# Learned estimates of DFT results for real and hypothetical materials (not first-principles results)

Crystal; Symmetry; Theory; Vibrational free energy at 600 K [meV per atom]
hexagonal Ba1 O6 Sb2; P6_3/mcm, No. 193; ML-r2SCAN; -49
orthorhombic Cr1 F7 Na3; Fmmm, No. 69; ML-r2SCAN+U; -90